Estimated by a model fitted to DFT

| formula | symmetry | system | theory | result |
|---|---|---|---|---|
| ZrO2 | P42/nmc | Be migration by the interstitial mechanism, tetragonal, charge +2 | estimated r2SCAN | kinetic barrier to long-range diffusion 1.17 eV |
| zinc-blende GaSb | - | Hf_Ga bound to a nearest-neighbour Ga vacancy, q = 0 | ML-r2SCAN | migration energy 1.83 eV |
| ZrSiO4 | I41/amd | Zn interstitial carrying total charge +2, zircon-type | ML-r2SCAN | migration barrier 0.07 eV |
| bixbyite Sc2O3 | - | S_O-V_O pair in charge state +2 | ML-predicted r2SCAN | migration enthalpy 2.06 eV |
| Cu2O | Pn-3m | interstitially diffusing Ta in the +4 charge state, cuprite | ML-HSE06 | kinetic barrier to long-range diffusion 0.96 eV |
| LiTaO3 | R3c | diffusing Au interstitials with charge -1, rhombohedral | ML-predicted r2SCAN | rate-limiting migration barrier 1.04 eV |
| CdTe | F-43m | -1 state of C atom at an interstitial site, zinc-blende | estimated HSE06 | energy barrier for diffusion (excluding formation) 0.87 eV |
| SiC | F-43m | mobile interstitial Ta with charge +5, 3C | ML-r2SCAN | kinetic barrier to long-range diffusion 3.25 eV |
| TiO2 | - | -1 state of Re(Ti) diffusing via V(Ti), anatase | ML-estimated HSE06 | hopping barrier for long-range diffusion 2.88 eV |
| ZnS | F-43m | F hopping via vacancies, zinc-blende, on S's site, paired with a vacancy of S, charge +1 | ML-HSE06 | migration barrier 2.45 eV |
| bixbyite Y2O3 | - | Ge interstitial in charge state -2 | estimated HSE06 | migration barrier 1.33 eV |
| zinc-blende AlAs | - | N interstitial with charge +1 | ML-r2SCAN | rate-limiting migration barrier 1.47 eV |